Rough figures, taken from calculations and perturbed at random

Calculations on Cl migration by the interstitial mechanism in TiO2 (space group P42/mnm) (rutile, charge +1) with approximate r²SCAN yield an E_mig along [0 0 1] of 1.05 eV.
With approximate r²SCAN, we obtain for Li_{i} migration in cuprite Cu2O (space group Pn-3m) (1+ charge state) a 3D migration barrier of 0.17 eV.
Calculations on Zn migration by the interstitial mechanism in C (space group Fd-3m) (diamond-cubic, charge 0) with approximate r²SCAN (remark: At the lowest form the closed shell isn't the lowest electronic state; In r2SCAN, at the lowest form, the triplet lies only -0.04 eV from the closed shell before it relaxes, and no path was calculated in it) yield an E_mig along [1 0 -1] of 1.94 eV.
With approximate r²SCAN, we obtain for vacancy-mediated germanium diffusion on the molybdenum sublattice in bcc Mo (space group Im-3m) a 3D migration barrier of 1.36 eV.
With approximate HSE, we obtain for Ti migration by the interstitial mechanism in ZrSiO4 (space group I41/amd) (zircon-type, charge +2, unpaired electrons: 2) an E_mig along [0 0 1] of 0.37 eV.
Calculations on Hf migration by the interstitial mechanism in InGaAs2 (space group P-4m2) (ordered zinc-blende, charge +2) with approximate HSE yield a 2D migration barrier in the (0 0 1) plane of 0.86 eV.
Calculations on vacancy-mediated magnesium diffusion on the yttrium sublattice in rhombohedral YOF (space group R-3m) (4- charge state) with approximate r²SCAN (remark: 1 of the search's elastic bands or relaxations gave no result, which could hide a lower path; The guest and the vacancy have formal charges of one sign, so they may repel, and be kept together only by the definition) yield a 2D migration barrier in the (0 0 1) plane of 2.82 eV.
Calculations on vacancy-mediated silicon diffusion on the silver sublattice in fcc Ag (space group Fm-3m) with approximate r²SCAN yield a 3D migration barrier of 0.3 eV.